Approximate values from a learned model for real and hypothetical materials:

## N1 S1 Sn1 in P21/c, #14
ML-r²SCAN+rVV10 results
electron effective mass mn* (density of states): 1.2 mₑ

## As1 B1 O7 Sr3 in P3112, #151
ML-r2SCAN results
electron effective mass mn* (density of states): 0.6 mₑ